Machine-learning estimates, not calculations

Q: What does ML-HSE give for a Cu–Cl defect pair (Cu_i–Cl_O) in sapphire (Al2O3)?
A: The binding energy of the complex for neutral pair from neutral constituents (isolated defects minus complex) is 2.62 eV.

Task: estimate the estimated HSE result for an Y–C defect pair (YGa–CGa) in GaN.
Answer: binding energy of the complex for C_Ga^2+ + Y_Ga^0 -> (C_Ga–Y_Ga)^2+ (isolated defects minus complex) 0.79 eV